None of the values below was calculated or measured; each is a machine-learned estimate of what the named method would yield. Some random noise has been added.

This section concerns silver incorporated on the germanium sublattice paired with arsenic incorporated on the silicon sublattice in zincblende SiGe (ordered alloy phase), whose binding energy (positive if they attract) (between neutral defects) in surrogate hybrid DFT (HSE06) is 1.75 eV.
What does surrogate DFT (r2SCAN) give for the relaxed work of adhesion of Ir (001) on Ta3N5 (011) with C at 8.0 atoms per nm² where the two meet (remark: not checked against measurements)? 1.46 J/m^2.
For the E<sub>b</sub> (neutral pair from neutral constituents, energy cost of separating the pair) for Sb on Se's site next to interstitial Ni in zinc-blende ZnSe (F-43m), the surrogate hybrid DFT (HSE06) value is 3.01 eV.
For substitutional Al on the Si site at the interface that Si (001) forms with NiAs2 (remark: an idealized interface), surrogate DFT (r2SCAN) gives the segregation energy as -1.5 eV.
Surrogate DFT (r2SCAN) interface segregation energy (referenced to the dopant inside the semiconductor, negative if the best interface site attracts it) for an interface between Sc and Si (001) containing an extra H atom between lattice sites (remark: an idealized interface): -2.2 eV.
Note that the surrogate DFT (r2SCAN) segregation energy per atom (most stable interface position minus a position inside the semiconductor) for Ti on Si (110) with the vanadium interstitial at the interface (remark: an idealized interface) is about -3.3 eV.
The impurity-modified work of separation for β-gallia-type Al2O3 (100) covered first with 0.60 ML of F and then with Ni (111) (remark: this method failed a lab check: a work of adhesion's change between two substrates), according to surrogate r2SCAN+rVV10, is 0.60 J/m^2.
Next is a P-for-Ga substitution paired with a S-for-As substitution in AsGa, where surrogate hybrid DFT (HSE06) puts the binding energy (positive if they attract) (between neutral defects) at 1.0 eV.
Here the binding energy (positive if they attract) (between neutral defects) for the C-W pair (C_O–W_Si) in Hf1 O4 Si1 (No. 141) is given by surrogate hybrid DFT (HSE06) as 3.0 eV.
